Estimated by a model fitted to DFT

estimated HSE06 run on baddeleyite-type HfO2, Cu atom occupying a Hf site paired with a Nb_Hf substitution finished: binding energy for all-neutral constituents = 3.3 eV